Learned estimates of DFT results for possibly hypothetical materials (not calculations).

Calculations on F-doped Al at 450 K with ML-DFT-r2SCAN yield a ΔG_seg at grain boundaries of -0.8 eV. Calculations on Te-doped Cu at 650 K with ML-DFT-r2SCAN yield a ΔG_seg at grain boundaries of -0.9 eV. With ML-DFT-r2SCAN, we obtain for Be in Au at 550 K a ΔG_seg at grain boundaries of -0.5 eV. With ML-DFT-r2SCAN, we obtain for W-doped Al at 750 K a ΔG_seg at grain boundaries of -0.3 eV. Calculations on P-doped Ni at 700 K with ML-DFT-r2SCAN yield a ΔG_seg at grain boundaries of -1.0 eV. Calculations on Zn in W at 400 K with ML-DFT-r2SCAN yield a ΔG_seg at grain boundaries of -0.9 eV. Calculations on Zn in Ni at 750 K with ML-DFT-r2SCAN yield a ΔG_seg at grain boundaries of -0.2 eV. With ML-DFT-r2SCAN, we obtain for F-doped Cu at 400 K a ΔG_seg at grain boundaries of -1.0 eV.